Output of a DFT surrogate for real and hypothetical materials (not calculations):

amorphous Ge26Se42Te16Ga16 was studied in ML-r2SCAN with HSE06's shift (remark: a learned potential made the glass; this method failed a lab check), where its predicted band gap energy by the Tauc method equals 1.01 eV.

Within ML-r²SCAN, Si0.51Al0.49O0.95N0.54 glass (remark: a learned potential made the glass) is found to have an E_form of -2.26 eV/atom.

Within ML-r2SCAN+rVV10 with HSE06 band edges, Co(0001) on CaMoO4(001) (scheelite structure) is found to have a barrier height ΦBn of 0.72 eV.

Within ML-r2SCAN+rVV10, the Ni3Sn4(100)/WB2(0001) interface (remark: this method failed a lab check) is found to have a work per unit area to separate the interface into two free surfaces of 3.89 J m-2.

Within ML-r2SCAN, with HSE06's ε∞, Sm4Mo4SiO20 (I41/a) is found to have a static dielectric constant ε0 of 13.1.

Ca3MnCr8Cu3O32 (Pm) was studied in ML-r2SCAN+U, where its predicted bandgap energy equals 0.87 eV.

The (1 1 1) surface of strontium silver gold nitride Sr4AgAuN (Cmcm) was studied in ML-RPBE, where its CO adsorption energy using the revised PBE functional of Hammer, Hansen and Nørskov equals -1.05 eV.

Ta3CaBr3Cl4 (P3m1) was studied in ML-r2SCAN+rVV10, where its predicted bandgap energy equals 1.29 eV.